Estimates, from a fitted model

# ML-estimated elastic constant c44 [GPa]; ML-estimated total thermal conductivity [W/(m K)]
CuMg, 51 195
Mg0.7Nb0.3PbO3, 63 1.69
germanium carbide, 178 536
Ta2Te0.9456Se0.0394, 22.1 5.4
Si7Ni3, 79 54
VHoYbAsO8, 59 4.42
Zr2Ga0.64Fe0.36, 55 10.0
IrCaSr3O6, 59 2.21
ErAsO4, 65 9.2
Ni0.41Ga0.59, 70 64
Fe0.34Mn0.66, 116 14.1
Cr3.4P0.6, 113 6.6
Ca0.92Zn0.08MgC2O6, 41.0 4.67
HoNaRb2Br6, 7.6 0.62
YSrO3, 54 3.66
Ta0.77W0.23, 84 49.6
Sb5.8Te1.2Mo3, 72 3.82
Ni2Cu3Ge3Se8, 27.2 1.34
IrMnO4, 118 16.3
LuInNi4, 71 16.1
Ti0.89V0.11O2, 86 3.97
PdCeS3, 31.4 2.36
Ir2Pd, 179 106
MnAs2, 44.6 4.77
Y0.75La0.25, 21.5 10.4
KSrF3, 17.0 3.16
Cs3Rb2PdF9, 8.8 0.66
Cu0.96Au0.04, 74 287
Sb7S3, 31.2 1.17
Sb0.64As1.36, 40.0 6.0
Ba2Sb2S7, 13.9 0.95
Zn2Mn, 65 24.5